Machine-learning estimates, not calculations

Within surrogate HSE06, Fe on Hf's site next to Li on Hf's site in baddeleyite-type HfO2 is found to have a E_B (neutral) of 0.67 eV.

Within estimated HSE06, the first-neighbour pair formed by an extra Co atom between lattice sites and substitutional S on the As site in zinc-blende GaAs is found to have a binding energy for E_F pinned at the conduction band's bottom of 0.02 eV.

The first-neighbour pair formed by the Sc_Ge substitutional defect and an interstitial Fe atom in zinc-blende SiGe in F-43m (an ordered alloy) was studied in ML-predicted HSE06, where its binding energy evaluated at the conduction band's bottom equals 0.31 eV.

Ge substituting for Hf next to a Mn interstitial in hafnon, HfSiO4 was studied in surrogate HSE06, where its binding energy (positive if they attract) (Ge_Hf(-2) + Mn_i(-1) → Ge_Hf–Mn_i(-3)) equals 0.4 eV.

A nearest-neighbor pair of a Ti atom occupying a Zn site and Cl on the Te site in ZnTe in F-43m was studied in ML-HSE06, where its binding energy (attraction positive) for Cl_Te(+1) + Ti_Zn(-1) → Cl_Te–Ti_Zn(0) equals 0.96 eV.

The C interstitial with substitutional Ag on the Si site as its nearest neighbour in diamond cubic Si was studied in ML-HSE06, where its binding energy when E_F lies at the conduction band's bottom equals 1.45 eV.

Within surrogate HSE06, a nearest-neighbor pair of a Ni atom at an interstitial site and a Li_Al substitution in 2H-AlN is found to have a binding energy of the -1 complex of 2.12 eV.

Within ML-predicted HSE06, the Be_Al-Fe_Al pair in α-Al2O3 is found to have a binding energy (positive if they attract) (Fermi level at the valence band's top) of -0.64 eV.

Ga replacing a Si atom next to Sr replacing a Si atom in alpha-quartz SiO2 was studied in ML-estimated HSE06, where its binding energy of the -2 complex equals -0.19 eV.

An extra, interstitial F atom beside Se substituting for C in 4H-SiC in P63mc was studied in estimated HSE06, where its pair binding energy (Se_C(+2) + F_i(-1) → Se_C–F_i(+1)) equals 1.22 eV.

Ca on the In sublattice immediately neighbouring Zr occupying one In site in CuAu-type InGaAs2 (an ordered alloy) was studied in surrogate HSE06, where its defect-pair binding energy for Ca_In(-1) + Zr_In(+1) → Ca_In–Zr_In(0) equals 0.28 eV.

Within ML-estimated HSE06, interstitial Co next to interstitial Ni in wurtzite ZnO in P63mc is found to have a binding energy for Co_i(+2) + Ni_i(+2) → Co_i–Ni_i(+4) of -1.58 eV.

A single Fe atom replacing Cu in the first coordination shell of substitutional Br on the O site in cuprite Cu2O was studied in ML-predicted HSE06, where its binding energy (Fermi level at mid-gap) equals 0.68 eV.

Ga on the P sublattice and the F interstitial side by side in zinc-blende InP in F-43m was studied in surrogate HSE06, where its binding energy for E_F pinned at mid-gap equals 0.7 eV.

Within ML-HSE06, one Re atom in place of a host Sn atom and Sb at a site normally held by Sn on neighbouring sites in cassiterite (SnO2) is found to have an energy lowering upon pairing, Re_Sn(+1) + Sb_Sn(+1) → Re_Sn–Sb_Sn(+2) of -0.29 eV.

Within ML-HSE06, C at an O site next to a Be interstitial in monoclinic ZrO2 is found to have a binding energy (attraction positive) for C_O(+4) + Be_i(+2) → C_O–Be_i(+6) of -0.73 eV.